# A fitted model's guesses for materials that may not exist (not simulated directly)

Q: What does ML-r2SCAN give for tetragonal Mg4Rh3Zn (I4/mmm, No. 139)?
A: The electrical resistivity times electron MFP is 15.8 ×10⁻¹⁶ Ω m².